Learned estimates of DFT results for known or invented materials (not simulated directly)

When Cl in Pd at 650 K is calculated with ML-r2SCAN, the Gibbs free energy of grain boundary segregation is -0.85 eV.
We ran ML-r2SCAN on Mo with Zr in solid solution (450 K) and found that its Gibbs free energy of grain boundary segregation is -0.66 eV.
When Ni with Cd in solid solution (550 K) is calculated with ML-r2SCAN, the Gibbs free energy of grain boundary segregation is -0.73 eV.
We ran ML-r2SCAN on Pt with W in solid solution (850 K) and found that its Gibbs free energy of grain boundary segregation is -0.02 eV.
When Ag with Se in solid solution (600 K) is calculated with ML-r2SCAN, the Gibbs free energy of grain boundary segregation is -0.32 eV.
When Mn in Au at 700 K is calculated with ML-r2SCAN, the Gibbs free energy of grain boundary segregation is -0.05 eV.
When Pt with Au in solid solution (750 K) is calculated with ML-r2SCAN, the Gibbs free energy of grain boundary segregation is -0.15 eV.
We ran ML-r2SCAN on Ru with Fe in solid solution (900 K) and found that its Gibbs free energy of grain boundary segregation is -0.29 eV.
When Al with Tc in solid solution (550 K) is calculated with ML-r2SCAN, the Gibbs free energy of grain boundary segregation is -0.28 eV.
We ran ML-r2SCAN on Ta in Ni at 800 K and found that its Gibbs free energy of grain boundary segregation is -0.50 eV.
We ran ML-r2SCAN on Pd with Ti in solid solution (500 K) and found that its Gibbs free energy of grain boundary segregation is -0.03 eV.
We ran ML-r2SCAN on Ag with O in solid solution (450 K) and found that its Gibbs free energy of grain boundary segregation is -0.40 eV.